Surrogate-model predictions

| Formula | Symmetry | Case | Method | Remark | Result |
|---|---|---|---|---|---|
| Cu2O | Pn-3m | Fe on Cu's site next to interstitial H | surrogate hybrid DFT (HSE06) | - | binding energy of the complex (energy released on pairing) for (Fe(Cu)–H(i))^+ from Fe(Cu)^+ + H(i)^0 0.29 eV |
| ferroelectric orthorhombic hafnium oxide | - | N(O)-Mn(i) | estimated hybrid DFT (HSE06) | shallow levels aren't counted | (4+/3+) level relative to the valence band maximum 1.51 eV |
| cubic boron arsenide | - | Hf(B)-Te(As) | ML-predicted hybrid DFT (HSE06) | - | binding energy of the complex (energy released on pairing) for Fermi level at the valence band maximum -0.59 eV |
| rutile titanium dioxide | #136 | F(O)-Co(i) | estimated hybrid DFT (HSE06) | - | binding energy of the complex (energy released on pairing) for Fermi level at the host's own trapped hole's level -0.08 eV |
| zircon-type ZrSiO4 | - | In(Zr)-N(O) | estimated hybrid DFT (HSE06) | - | binding energy of the complex (energy released on pairing) for (In(Zr)–N(O))^2- from In(Zr)^- + N(O)^- -0.4 eV |
| diamond cubic Si | Fd-3m | Te on Si's site next to interstitial Cu | ML-hybrid DFT (HSE06) | shallow levels aren't counted | (3+/2+) level relative to the valence band maximum 0.15 eV |
| α-tin monoxide | #129 | La(Sn)-Cu(i) | ML-hybrid DFT (HSE06) | - | binding energy of the complex (energy released on pairing) for neutral defects 0.93 eV |
| gallium nitride (GaN) | - | Cl(i)-Li(i) | ML-hybrid DFT (HSE06) | - | binding energy of the complex (energy released on pairing) for Fermi level at the valence band maximum -0.06 eV |